Surrogate-model predictions

Crystal; Functional; W_sep [J/m2]
P63mc GaN(0001)B on Pmc21 AlInN2(010) [wurtzite (10-10)]; ML-r2SCAN+rVV10; 2.9